Surrogate-model predictions

We ran ML-estimated r²SCAN+rVV10 on monoclinic TaSe3(001) on top of hexagonal In2Se3(10-10) (remark: this method failed a lab check: work of separation) and found that its work of separation is 0.3 J/m².
We ran ML-estimated r²SCAN+rVV10 on TiSi2(010) [Cmcm] on top of bct In(101) and found that its work of separation is 2.01 J/m².
When P63/mmc NbSe2(0001) on P-3m1 CaMg2Sb2(0001) is calculated with ML-estimated r²SCAN+rVV10 (remark: this method failed a lab check: work of separation), the work of separation is 0.71 J/m².
We ran ML-estimated r²SCAN+rVV10 on hexagonal YCu5(0001) on top of C11b TaNi2(110) and found that its work of separation is 3.74 J/m².